Estimates from a network trained on simulations for real and hypothetical materials.

When melt-quenched amorphous Ta0.74W0.26O2.63 is calculated with ML-r2SCAN (remark: a learned potential made the glass), the static dielectric constant is 17.1.